Surrogate-model predictions

- orthorhombic Y₃Ge₄(001) deposited on tetragonal Nb₅Si₃(100): ML-estimated r2SCAN+rVV10 ideal work of separation 2.68 J/m2